| compound | space group | method | remark | predicted VBM–CBM gap [eV] |
|---|---|---|---|---|
| Ag6HgW3O13 | C2/m | ML-DD-r2SCANH with spin-orbit coupling | - | 3.1 |
| NdYSc2O6 | P-1 | ML-DD-RSH-CAM with spin-orbit coupling | 4f levels left out | 7.1 |
| Na18Cd11Sn10S38 | P1 | ML-HSE06 hybrid DFT | - | 2.4 |
| CaNpRe2SeO13 | P21/m | ML-HSE06 hybrid DFT | - | 3.0 |
| Cd2SiTe4 | I-4 | ML-HSE06 hybrid DFT | - | 1.9 |
| BiPd2O4 | I-42m | ML-HSE06 hybrid DFT | - | 0.0 |
| Fr2CaSnTe4 | I-42m | ML-HSE06 hybrid DFT | - | 2.0 |
| ordered RbI0.75Br0.25 | Cmmm | ML-HSE06 hybrid DFT | - | 4.9 |
| InSbO3 | P-43m | ML-HSE06 hybrid DFT | - | 3.6 |
| Ca2Si2Sb3P | C2 | ML-HSE06 hybrid DFT | - | 1.1 |
| MgSiS3 | P21/c | ML-DD-RSH-CAM with spin-orbit coupling | - | 4.9 |
| CaNiF4 | Cmmm | ML-HSE06 hybrid DFT | - | 6.4 |